# Output of a DFT surrogate (not calculations)

With ML-r²SCAN with HSE06 band edges, we obtain for H_i in InGa2N3 (No. 36) (remark: further charges may be stable) a (0/+) defect level above the top of the valence band of 2.16 eV.
With ML-r²SCAN with HSE06 band edges, we obtain for vanadium at the silver position in Ag2ZnSiSeS3 (No. 8) (remark: further charges may be stable) a (0/+) defect level above the top of the valence band of 1.67 eV.
With ML-PBE0, we obtain for N_O in PtSi15O32 (No. 5) (remark: further charges may be stable) a (0/+) defect level above the top of the valence band of 0.75 eV.
Calculations on V_O in bismuth indate (BiInO3) (No. 62) with ML-HSE (remark: further charges may be stable) yield a (0/+) defect level above the top of the valence band of 2.31 eV.
With ML-DD-RSH-CAM, we obtain for Sr_i in SrSnSiS4 (No. 11) (remark: further charges may be stable) a (0/+) defect level above the top of the valence band of 2.69 eV.
With ML-HSE, we obtain for N_O in yttrium(III) oxide (Y2O3) (No. 206) (remark: further charges may be stable) a (0/+) defect level above the top of the valence band of 1.89 eV.
Calculations on H_i in Sr2BiV3O11 (No. 2) with ML-r²SCAN with HSE06 band edges (remark: further charges may be stable) yield a (0/+) defect level above the top of the valence band of 2.71 eV.
With ML-r²SCAN with HSE06 band edges, we obtain for B_i in ScB3C3 (No. 194) (remark: further charges may be stable) a (0/+) defect level above the top of the valence band of 0.63 eV.